Values estimated by a neural network for materials that may not exist (not simulated directly):

[ML-r2SCAN+rVV10 with HSE06 band edges] R-3c NdAlO3(10-14) on Amm2 BaTiO3(100) (remark: 4f levels left out): valence offset (film less substrate) = -0.39 eV
[ML-r2SCAN+rVV10 with HSE06 band edges] Al2O3 (01-12) (R-3c)/BaMg2Sb2 (0001) (P-3m1) interface, lattice match 2: valence offset (film less substrate) = -4.28 eV